Within ML-r²SCAN+U, MnI2Cl8 (P42/n, #86) is found to have a shear wave velocity of 1.44 km s⁻¹.